Estimated by a model fitted to DFT

zinc-blende ZnS, 0 state of mobile interstitial Sb by estimated r2SCAN → migration barrier 0.73 eV
InGaZnO4, +3 state of interstitially diffusing Sc, ordered crystalline by ML-predicted HSE06 → migration barrier 1.4 eV
diamond cubic Si [Fd-3m], O on Si's site next to interstitial Cl by ML-estimated HSE06 (remark: shallow levels aren't counted) → thermodynamic +1/0 level above the valence band 0.66 eV
m-ZrO2, first-neighbour pair formed by substitutional Al on the Zr site and one Fe atom in place of a host Zr atom by ML-predicted HSE06 → binding energy (positive if they attract) (Al_Zr(-1) + Fe_Zr(0) → Al_Zr–Fe_Zr(-1)) 0.33 eV
cubic ZnTe, Zr substituting for Zn next to a single Sn atom replacing Zn by ML-HSE06 → binding energy (positive if they attract) (Sn_Zn(+2) + Zr_Zn(+2) → Sn_Zn–Zr_Zn(+4)) -1.09 eV
TiC, Au_C + V_C complex, rock-salt by ML-r2SCAN → long-range migration barrier 4.34 eV
β-Ga2O3, Mg on Ga's site next to interstitial Cu by ML-predicted HSE06 → binding energy (positive if they attract) (between neutral defects) 4.06 eV
4H-SiC, complex of substitutional Al on the Si sublattice and interstitial N by ML-estimated HSE06 (remark: shallow levels aren't counted) → ε(-1/-2) above the valence band maximum 2.65 eV
CuAu-I ordered InGaAs2 [P-4m2], substitutional In on the As sublattice next to N at an As site, an ordered alloy by surrogate HSE06 (remark: shallow levels aren't counted) → thermodynamic charge transition level (+1/0) from the valence band 0.13 eV
zinc-blende ZnSe, interstitially diffusing Cr [0] by ML-predicted HSE06 → long-range migration barrier 0.58 eV
wurtzite AlN, Mn interstitial in charge state +2 by ML-estimated r2SCAN → migration barrier 1.89 eV
2H-WSe2, B at a site normally held by W as a nearest neighbour of a single Al atom replacing W by ML-estimated HSE06 → pair binding energy (Al_W(0) + B_W(0) → Al_W–B_W(0)) 0.8 eV
HfSiO4 [I41/amd], nearest-neighbor pair of a C interstitial and Ta in place of one Hf atom by estimated HSE06 → pair binding energy for a Fermi level at the valence band's top -1.55 eV
BN [F-43m], Y substituting for B in the first coordination shell of an interstitial Ni atom by ML-HSE06 → binding energy for E_F pinned at mid-gap 0.72 eV
rock-salt TaC, Pt_C bound to a nearest-neighbour C vacancy by ML-r2SCAN → kinetic barrier to long-range diffusion 3.92 eV
quartz-type GeO2, Cr_i interstitial beside an Al atom occupying a Ge site by ML-predicted HSE06 → binding energy at E_F = the host's own trapped hole's level 0.41 eV
Ge [Fd-3m], vacancy-mediated Sr diffusion, diamond-cubic, on Ge's site, paired with a vacancy of Ge, charge +2 by ML-predicted r2SCAN → kinetic barrier to long-range diffusion 2.05 eV
bixbyite In2O3, aluminum atom occupying an indium site paired with a boron atom occupying an indium site by ML-HSE06 → energy lowering upon pairing, Al_In(0) + B_In(+1) → Al_In–B_In(+1) 0.29 eV
A-type La2O3, C_O-Si_La pair by ML-HSE06 (remark: shallow levels aren't counted) → transition level below conduction band (+7/+5) 3.19 eV
low quartz (SiO2), Nb on Si's site next to S on O's site by surrogate HSE06 → binding energy in the neutral charge state 0.65 eV
Hf0.5Zr0.5O2 in hafnia's polar orthorhombic form, with Hf and Zr in alternate (001) planes, one La atom in place of a host Zr atom and the Hf-on-O substitution on neighbouring sites by estimated HSE06 → binding energy (positive if they attract) (Hf_O(-1) + La_Zr(-1) → Hf_O–La_Zr(-2)) 0.36 eV
CdTe [F-43m], Ca atom at an interstitial site in charge state +2, zinc-blende by ML-r2SCAN → migration barrier 0.94 eV
bixbyite Y2O3, interstitial Y atom in the first coordination shell of Nb occupying one Y site by surrogate HSE06 → energy released by the reaction Nb_Y(+2) + Y_i(+3) → Nb_Y–Y_i(+5) -1.24 eV
anatase TiO2, nearest-neighbor pair of interstitial Cl and a La atom occupying a Ti site by ML-HSE06 (remark: shallow levels aren't counted) → 0/-1 thermodynamic level (from VBM) 2.75 eV
SiGe, ordered as zinc blende (the real alloy is random), complex of an extra, interstitial Li atom and an extra, interstitial N atom by ML-predicted HSE06 → binding energy (positive if they attract) (Fermi level at mid-gap) 0.96 eV
GaSb [F-43m], Ta migration by the interstitial mechanism, zinc-blende, charge +1 by estimated r2SCAN → migration barrier 1.38 eV
rock-salt MgO, nearest-neighbor pair of Ge substituting for Mg and Al replacing a Mg atom by ML-predicted HSE06 → equilibrium binding energy at mid-gap -0.66 eV
β-Si3N4, one Cr atom in an interstitial position next to an extra Cr atom between lattice sites by estimated HSE06 (remark: shallow levels aren't counted) → +1/0 ionization level above the VBM 3.31 eV
wurtzite ZnO, La substituting for Zn next to an O atom at an interstitial site by ML-estimated HSE06 → defect-pair binding energy for La_Zn(+1) + O_i(0) → La_Zn–O_i(+1) 0.26 eV
monoclinic HfO2, Se on the O site paired with a O vacancy, q = +2 by ML-predicted r2SCAN → hopping barrier for long-range diffusion 2.72 eV
zinc-blende AlAs [F-43m], Mg at a site normally held by Al directly beside the V_Al defect by surrogate HSE06 (remark: shallow levels aren't counted) → transition level above valence band (-3/-4) 1.96 eV
θ-Al2O3, substitutional N on the O site with Be occupying one Al site as its nearest neighbour by estimated HSE06 (remark: shallow levels aren't counted) → transition level above valence band (+4/+3) 0.36 eV